A fitted model's guesses for known or invented materials (not simulated directly):

[ML-r2SCAN+U+rVV10] VO(CrO4) (P4/n): frequency of the highest phonon mode = 1094 cm-1
[ML-r2SCAN] InPt₅Si (P4/mmm): frequency of the highest phonon mode = 375 cm-1